Estimates from a network trained on simulations for known or invented materials (not simulated directly).

crystal & space group & functional & result \\
\hline
Ti7GaN2 & Fm-3m & ML-DFT-r2SCAN & unscreened plasma frequency 2.38 eV \\
Y5Ge2MoN3 & P-4m2 & ML-DFT-r2SCAN & unscreened plasma frequency 2.69 eV \\
Cr6NiRh5 & Immm & ML-DFT-r2SCAN & unscreened plasma frequency 3.96 eV \\
TaTi5Ge2Pd & P31c & ML-DFT-r2SCAN & unscreened plasma frequency 2.31 eV \\
YHfTi2V2Co2Ge2 & P1 & ML-DFT-r2SCAN & unscreened plasma frequency 1.59 eV \\
Pd5IrO8 & F-43m & ML-DFT-r2SCAN & unscreened plasma frequency 1.68 eV \\
Fe2N & P4/mmm & ML-DFT-r2SCAN & unscreened plasma frequency ω_p from the r²SCAN functional 3.51 eV \\
W2Cr3B4 & P21/c & ML-DFT-r2SCAN & unscreened plasma frequency 3.24 eV \\